This document contains no calculations or measurements, only machine-learned estimates of what each named method would give. Some random noise has been added.

The estimated r2SCAN result for the energy of segregation (dopant at the optimal interface site minus dopant in the semiconductor) of Te occupying one Ge site at the Ge(001) face beneath a layer of YGa6 (relaxed from COD 1523759) (remark: an idealized interface) is -1.6 eV.
Using estimated r2SCAN, we find that the segregation energy (negative when the best interface site is more stable than a site inside the semiconductor) for an interstitial Mn atom at the interface of amorphous Lu0.8Ti0.2O1.6 on Si(001) (remark: an idealized interface; a learned potential made the glass) is 0.6 eV.
Entry for the alpha-FeSi2/Si(001) interface with one Na atom in an interstitial position (remark: an idealized interface): estimated r2SCAN segregation energy = -2.3 eV.
Using estimated r2SCAN, we find that the best-site segregation energy for B occupying one Si site at the plane of contact between amorphous Si0.9Ge0.1O2 and Si(001) (remark: an idealized interface; a learned potential made the glass) is -0.6 eV.
Using estimated r2SCAN, we find that the interface segregation energy (lowest-energy interface site minus semiconductor bulk site) for the Co interstitial placed at the HfGe2 (C49)-on-Si(110) interface (remark: an idealized interface) is -2.29 eV.
For the best-site segregation energy of an interface between Ti2In5 and SiGe(001) containing an interstitial Li atom (remark: an idealized interface), estimated r2SCAN yields about -0.8 eV.
Property: interfacial dopant segregation energy; system: Sr5Ge3 on Si(110) with Sc at an interstitial site at the interface (remark: an idealized interface); estimated r2SCAN value: -1.8 eV.
Turning to the In_Ge substitutional defect at the interface between Zr (hcp) and Ge(001) (remark: an idealized interface), the estimated r2SCAN dopant segregation energy (positive if the dopant prefers the semiconductor interior to every interface site) amounts to -0.7 eV.
Estimated segregation energy (final minus initial energy as the dopant leaves the semiconductor interior for the best interface site) for an extra Pt atom between lattice sites at the plane of contact between La and Ge(111) (remark: an idealized interface) (estimated r2SCAN): -4.0 eV.
The segregation energy (energy change on moving the dopant from inside the semiconductor to its most stable interface site) that estimated r2SCAN assigns to an interface between Hf (hcp) and SiGe(001) containing substitutional Mg on the Si site (remark: an idealized interface) is -2.3 eV.
For the segregation energy (dopant energy at the best interface site minus that inside the semiconductor) of substitutional Be at the Si(001) face beneath a layer of HfSn (relaxed from COD 2310242) (remark: an idealized interface), estimated r2SCAN yields -1.8 eV.
The predicted segregation energy (energy change on moving the dopant from inside the semiconductor to its most stable interface site) for an interface between Ni3Ge (Cu3Au type) and Si(110) containing the Co interstitial (remark: an idealized interface), using estimated r2SCAN, is about -1.85 eV.
For a system consisting of a single Ru interstitial placed at the Y3Si5-on-Ge(001) interface (remark: an idealized interface), the estimated r2SCAN interface segregation energy (referenced to the dopant inside the semiconductor, negative if the best interface site attracts it) is -3.36 eV.
Using estimated r2SCAN, we find that the segregation energy (final minus initial energy as the dopant leaves the semiconductor interior for the best interface site) for one Al atom in an interstitial position at the plane of contact between WGe2 and Si(110) (remark: an idealized interface) is -3.0 eV.
According to estimated r2SCAN, the segregation energy (minimum dopant energy over interface sites minus its energy within the semiconductor) for Ge substituting for Si at the buried interface of amorphous Tb2O3-covered Si(001) (remark: an idealized interface; a learned potential made the glass) equals 0.2 eV.
Modelling a substitutional Bi atom at the interface of Li on SiGe(001) (remark: an idealized interface) with estimated r2SCAN, one finds that the interface segregation energy (referenced to the dopant inside the semiconductor, negative if the best interface site attracts it) is about -1.49 eV.
The best-site segregation energy (interface minus semiconductor interior) that estimated r2SCAN assigns to one vanadium atom in an interstitial position at the Cr3Si/SiGe(110) interface (remark: an idealized interface) is about -3.2 eV.
Going by estimated r2SCAN, the segregation energy (best interface site versus semiconductor bulk, negative values favour pile-up) for Sb on the Si sublattice at the boundary between Si(110) and a film of HfN (remark: an idealized interface) should be about -1.6 eV.
